Approximate values from a learned model for known or invented materials:

formula  case  method  dissolution energy from the elemental solute [eV]
bcc tantalum  isolated Bi impurity  ML-r2SCAN meta-GGA  0.73